| Formula | Symmetry | Method | Result |
|---|---|---|---|
| GaPd$_{2}$Sr$_{2}$ | C2/m, #12 | ML-r2SCAN meta-GGA | interband ε2 (3 eV) 6.9 |
| ordered Ba$_{0.5}$Sr$_{0.5}$MnAlIn$_{4}$Pt | P4/nmm, #129 | ML-r2SCAN meta-GGA | density 7.4 g/cm³ |
| C$_{8}$Hf$_{4}$KSb$_{2}$Ta$_{5}$ | R-3m, #166 | ML-r2SCAN meta-GGA | states at Fermi level 0.28 per eV per atom |
| face-centered cubic Pt (100) on mullite-type Bi$_{2}$Al$_{4}$O$_{9}$ (010) | - | ML-r2SCAN+rVV10 | interface dipole 1.6 eV |
| magnesium tellurite | P2$_{1}$/c, #14 | ML-r2SCAN meta-GGA | Debye temperature of the mean phonon frequency 693 K |
| Sn2SbH12C8S2N | P21/c | ML-r2SCAN + spin-orbit coupling | conduction spin splitting 0 meV |
| Au$_{6}$Sr$_{5}$ | Cmmm, #65 | ML-r2SCAN meta-GGA | plasmonic quality −ε1/ε2 at 633 nm 0.2 |
| Al$_{2}$F$_{14}$Li$_{2}$Sr$_{3}$ | I2$_{1}$3, #199 | ML-r2SCAN meta-GGA | Debye temperature of the mean phonon frequency 586 K |